Surrogate-model predictions

When F on Si's site next to S on Si's site in diamond cubic Si [Fd-3m] is calculated with ML-HSE06, the binding energy (positive if they attract) (F_Si(0) + S_Si(0) → F_Si–S_Si(0)) is 2.97 eV. We ran ML-estimated HSE06 on In on the Ga sublattice next to the V_N defect in wurtzite GaN and found that its complex binding energy for total charge +3 is 0.08 eV. We ran ML-predicted HSE06 on the Al_W-Re_W complex in 2H-WSe2 [P63/mmc] and found that its binding energy (positive if they attract) (between neutral defects) is 1.37 eV. When the nearest-neighbour pair of an extra N atom between lattice sites and In occupying one C site in 4H-SiC [P63mc] is calculated with estimated HSE06, the pair binding energy for a Fermi level at the conduction band's bottom is -0.37 eV. When Na on the Hf site next to P replacing an O atom in polar orthorhombic HfO2 is calculated with estimated HSE06, the binding energy evaluated at the conduction band's bottom is -0.41 eV. When a nearest-neighbor pair of a K interstitial and a missing O atom in quartz-type GeO2 is calculated with ML-HSE06, the binding energy (positive if they attract) (v_O(0) + K_i(+1) → v_O–K_i(+1)) is 0.21 eV. When the S-on-O substitution and the N_i defect side by side in beta-Ga2O3 [C2/m] is calculated with ML-predicted HSE06, the reaction energy gain for S_O(+4) + N_i(+1) → S_O–N_i(+5) is -0.09 eV. When one B atom in place of a host Zn atom adjacent to a vacancy on the O sublattice in wurtzite ZnO is calculated with ML-estimated HSE06, the binding energy (positive if they attract) (B_Zn(+1) + v_O(0) → B_Zn–v_O(+1)) is -0.21 eV. We ran estimated HSE06 on a nearest-neighbor pair of interstitial Co and P on the Y site in cubic Y2O3 [Ia-3] and found that its neutral binding energy is 1.39 eV. We ran ML-estimated HSE06 on a nearest-neighbor pair of a Li interstitial and P on the O site in α-quartz SiO2 [P3221] and found that its fixed-charge binding energy for P_O(-1) + Li_i(+1) → P_O–Li_i(0) is 1.59 eV. We ran ML-HSE06 on the P_Hf-C_i complex in HfSiO4 [I41/amd] and found that its binding energy (Fermi level at mid-gap) is 2.61 eV. When Fe occupying one Al site and As occupying one Al site side by side in wurtzite AlN [P63mc] is calculated with estimated HSE06, the binding energy at E_F = the conduction band's bottom is -0.25 eV. We ran ML-HSE06 on the As_B-Y_B complex in cubic BN and found that its equilibrium binding energy at the conduction band's bottom is 0.89 eV. When Ta on the In sublattice and Ca substituting for Ga on neighbouring sites in CuAu-I ordered InGaAs2 [P-4m2] (an ordered alloy) is calculated with ML-predicted HSE06, the association energy for Ca_Ga(-1) + Ta_In(+1) → Ca_Ga–Ta_In(0) is 0.36 eV. When a nearest-neighbor pair of an extra, interstitial C atom and Mg on the La site in hexagonal La2O3 is calculated with estimated HSE06, the complex binding energy, Mg_La(-1) + C_i(0) → Mg_La–C_i(-1) is 0.83 eV. We ran surrogate HSE06 on Se at a site normally held by O directly beside Si at a site normally held by Sn in rutile SnO2 [P42/mnm] and found that its binding energy for E_F pinned at mid-gap is 0.48 eV.